crystal  space group  system  functional  remark  result
SrPdSi  P2₁3  -  ML-r2SCAN  -  modulus of rigidity 25.4 GPa
LiCuP  P4/nmm  -  ML-r2SCAN  -  E_f -0.42 eV per atom
crystalline Mo₃NbN₄/a-HfO₂ stack  -  -  ML-r2SCAN  a learned potential made the glass; this method failed a lab check  gate electrode EWF 3.87 eV
La₂SnO₅  Pnma  zirconium atom occupying a lanthanum lattice site  an ML model of the study of a defect (r²SCAN, against HSE06's band edges, with one trapped carrier's self-interaction removed)  further charges may be stable  E_f(defect) at EF = (EV + EC)/2 for the most favorable chemical potentials 0.38 eV
Sr₂NI(101̄4) [R3̄m]/In₆S₇(001) [P2₁/m] junction  -  -  ML-r²SCAN+rVV10 with HSE06 band edges  -  band offset VBM(Sr₂NI) − VBM(In₆S₇) -0.15 eV
Ge/a-Al₀.₆Ta₀.₄O₁.₃₈N₀.₃₅ interface  -  -  ML-r²SCAN with hybrid band edges  a learned potential made the glass; this method failed a lab check  electron injection barrier 1.79 eV
Ba2MnCr6CdO13  P3m1  -  ML-r²SCAN+U  -  conduction-band effective mass 3.0 m_e
amorphous SiO2/HfO2 with an oxide layer of 75% Be and 25% Pm  -  -  ML-r2SCAN  a learned potential made the glass; this method failed a lab check; the HfO2 is largely crystalline  threshold voltage shift ΔVth -0.128 V
Ba₄Y₄LuScCr₄  F4̄3m  -  ML-r2SCAN  without LO-TO splitting  highest Γ-point phonon frequency 229 cm-1
Li₂HfI₆  P1̄  (110) face  ML-r²SCAN+rVV10  -  surface formation energy 0.16 J/m²
interface of InAsP (87.5% P) with InAlP (56.25% In), strained to InP (001)  -  -  ML-HSE06 + SOC  this method failed a lab check  band offset VBM(InAs₀.₁₂₅P₀.₈₇₅) − VBM(In₀.₅₆₂₅Al₀.₄₃₇₅P) 0.16 eV
MgGa₂TeSe₃  P1  -  ML-r²SCAN and r²SCAN+rVV10  -  static dielectric constant κ 9.2